A fitted model's guesses.

formula & theory & remark & density (d) [g/cm³] \\
\hline
Zr87Ni13 metallic glass & ML-r²SCAN & a learned potential made the glass & 6.74 \\
a-(HfO2)0.876(Ta2O5)0.124 & ML-r2SCAN+rVV10 & a learned potential made the glass & 9.17 \\
a-(HfO2)0.688(MgO)0.271(La2O3)0.042 & ML-r2SCAN+rVV10 & a learned potential made the glass & 8.02 \\
a-Al0.34B0.34Si0.32O1.313N0.232 & ML-r2SCAN+rVV10 & a learned potential made the glass & 2.43 \\
Ni51Ba31Al18 metallic glass & ML-r²SCAN & a learned potential made the glass & 5.50 \\
a-Sn6Ge54Te32Se8 & ML-r2SCAN+rVV10 & a learned potential made the glass & 5.46 \\
a-Ge12Se36S52 & ML-r2SCAN+rVV10 & a learned potential made the glass & 3.08 \\
amorphous Hf92Si8 oxynitride with 5% N & ML-r2SCAN+rVV10 & a learned potential made the glass & 9.04 \\
a-Sn7Sb14Te74Se5 & ML-r2SCAN+rVV10 & a learned potential made the glass & 5.86 \\
a-(HfO2)0.97(ZrO2)0.03 & ML-r2SCAN+rVV10 & a learned potential made the glass & 9.43 \\
a-(Ta2O5)0.387(TeO2)0.54(B2O3)0.073 & ML-r2SCAN+rVV10 & a learned potential made the glass & 6.35 \\
Co39Ta37Ni12Zr12 metallic glass & ML-r²SCAN & a learned potential made the glass & 12.23 \\